Predictions of a model fitted to DFT for known or invented materials (not first-principles results):

Q: What does an ML model of a dielectric-dependent hybrid + SOC give for the potassium niobate–LaSc$_{0.75}$Ga$_{0.25}$O$_3$ heterointerface on NaTa$_{0.5}$Sb$_{0.5}$O$_3$(001) (remark: this method failed a lab check)?
A: The electron barrier from KNbO$_3$ into LaGa$_{0.25}$Sc$_{0.75}$O$_3$ is 3.54 eV.

Q: What does ML-r²SCAN+rVV10 give for ZnAl2Te4 [I-4]?
A: The shear modulus of elasticity is 22.5 GPa.

Task: estimate the ML-r²SCAN with hybrid band edges result for a Zr$_{0.9}$Ga$_{0.1}$O$_{1.42}$N$_{0.35}$ gate dielectric on monolayer tungsten disulfide (remark: a learned potential made the glass; this method failed a lab check).
Answer: electron barrier from WS$_2$ into Zr$_{0.9}$Ga$_{0.1}$O$_{1.42}$N$_{0.35}$ 1.25 eV

Q: What does ML-HSE06 + SOC give for the indium arsenide–In$_{0.5625}$Al$_{0.4375}$As$_{0.0625}$P$_{0.9375}$ heterointerface on AlAs(001) (remark: this method failed a lab check)?
A: The hole barrier from InAs into In$_{0.5625}$Al$_{0.4375}$As$_{0.0625}$P$_{0.9375}$ is 0.96 eV.

Task: estimate the ML-r2SCAN result for an Y$_3$Nb/zirconia stack, interfacial oxygen 7 nm⁻² (remark: a learned potential made the glass).
Answer: work of separation with slabs frozen at the interface geometry 4.01 J/m2

Task: estimate the ML-r²SCAN+rVV10 with HSE06 band edges result for a palladium(111) (Fm$\bar{3}$m)/zinc fluoride (110) (P4$_2$/mnm) stack (remark: this method failed a lab check).
Answer: E$_c$ − E$_F$ at the interface 1.97 eV

Task: estimate the ML-r2SCAN result for a pair of Hf_Ru and Ru_Hf antisite defects in Hf$_6$Nb$_2$Ge$_2$Mo$_4$Ru [P4mm, tetragonal] (charge: 0).
Answer: swap energy ΔE$_{swap}$ for two nearby atoms 1.20 eV

Task: estimate the ML-r2SCAN result for a neutral Sn vacancy in Ge2NiSn [Fm-3m] (Sn-rich).
Answer: formation enthalpy -0.06 eV